Surrogate-model predictions

With ML-HSE06, we obtain for interstitial Cr and an interstitial Cl atom side by side in diamond cubic Si (space group Fd-3m) a binding energy of the pair in charge state +2 of 0.14 eV. With ML-estimated HSE06, we obtain for a complex of the Ge-on-Ga substitution and the Mn-on-Ga substitution at nearest-neighbour separation in alpha-GaN (remark: shallow levels aren't counted) a position of the +1/0 level above the VBM of 1.17 eV. With ML-HSE06, we obtain for Zn migration by the interstitial mechanism in ZrSiO4 (space group I41/amd) (zircon-type, charge +2) a migration barrier of 0.14 eV. With ML-predicted HSE06, we obtain for a nearest-neighbor pair of N in place of one O atom and substitutional Ca on the Zr sublattice in HfZrO4 (space group Pc) (an ordered alloy) a binding energy (positive if they attract) (between neutral defects) of 2.45 eV. With surrogate HSE06, we obtain for a complex of fluorine in place of one oxygen atom and sulfur on the oxygen site in rock-salt MgO (remark: shallow levels aren't counted) a transition level above valence band (+1/-1) of 6.52 eV. With estimated HSE06, we obtain for a complex of a P_Ge substitution and a lithium atom at an interstitial site in zinc-blende SiGe (an ordered alloy) (remark: shallow levels aren't counted) a +2/0 level, VBM-referenced of 0.79 eV. Calculations on Sn on the Si sublattice adjacent to Se occupying one O site in α-quartz SiO2 with ML-HSE06 yield a binding energy for all-neutral constituents of 0.57 eV. With ML-HSE06, we obtain for Y on Hf's site next to interstitial Cu in HfO2 (space group Pca21) a binding energy (positive if they attract) (Fermi level at mid-gap) of 0.3 eV. With ML-predicted HSE06, we obtain for a single Sr vacancy as a nearest neighbour of substitutional Ca on the Ti site in tetragonal SrTiO3 a binding energy (positive if they attract) (Fermi level at the conduction band's bottom) of -0.19 eV. Calculations on Mo on In's site next to Si on In's site in bixbyite In2O3 (space group Ia-3) with ML-HSE06 (remark: shallow levels aren't counted) yield a +3/+2 transition level relative to the CBM (downward) of 0.32 eV. Calculations on C at a site normally held by S next to substitutional Y on the Mo site in bulk 2H-MoS2 with estimated HSE06 (remark: shallow levels aren't counted) yield a 0/-1 thermodynamic level (from VBM) of 0.23 eV. Calculations on the F_Se-Re_W complex in bulk 2H-WSe2 with ML-predicted HSE06 (remark: shallow levels aren't counted) yield a 0/-1 thermodynamic level (from VBM) of 1.42 eV. Calculations on C(O) diffusing via V(O) in the +2 charge state in GeO2 (space group P3121) (α-quartz) with ML-predicted r2SCAN yield a rate-limiting migration barrier of 2.85 eV. With ML-predicted HSE06, we obtain for the Y_Ge-Zn_Ge complex in germanium (remark: shallow levels aren't counted) a -2/-3 charge-state transition energy above the VBM of 0.68 eV. With ML-predicted HSE06, we obtain for C at a site normally held by Ga adjacent to F at a site normally held by As in CuAu-I ordered InGaAs2 (an ordered alloy) a binding energy (Fermi level at mid-gap) of 0.64 eV. Calculations on diffusing Ga interstitials with charge +3 in rhombohedral LaAlO3 with ML-estimated r2SCAN yield a long-range migration barrier of 1.11 eV. With ML-HSE06, we obtain for the Be_C-Sb_C pair in diamond a charge-neutral pair binding energy of 7.09 eV. With ML-HSE06, we obtain for a nearest-neighbor pair of a vacancy on the nitrogen site and a nitrogen vacancy in wurtzite AlN (space group P63mc) (remark: shallow levels aren't counted) a thermodynamic +2/+1 level above the valence band of 3.36 eV. With ML-estimated HSE06, we obtain for the Sc_Si-W_Si pair in 4H-SiC a binding energy (positive if they attract) (between neutral defects) of 2.19 eV. With estimated HSE06, we obtain for a Cu interstitial next to interstitial F in anatase TiO2 (space group I41/amd) (remark: shallow levels aren't counted) a E(+1/0) − E_VBM of 2.16 eV. Calculations on Y at a B site beside a Sc atom occupying a B site in hexagonal BN with ML-estimated HSE06 (remark: shallow levels aren't counted) yield a 0/-1 thermodynamic level below the CBM of 0.78 eV. Calculations on substitutional sulfur on the oxygen sublattice beside a Cl_O substitution in monoclinic ZrO2 with estimated HSE06 yield an association energy for Cl_O(+1) + S_O(+2) → Cl_O–S_O(+3) of 0.27 eV. Calculations on Ga on P's site next to Sr on In's site in zinc-blende InP (space group F-43m) with ML-estimated HSE06 (remark: shallow levels aren't counted) yield a transition level above valence band (0/-1) of 0.98 eV. Calculations on the Mg_Al-Cl_i pair in alpha-Al2O3 (space group R-3c) with ML-HSE06 (remark: shallow levels aren't counted) yield a transition level for 0/-1 relative to the VBM of 3.71 eV.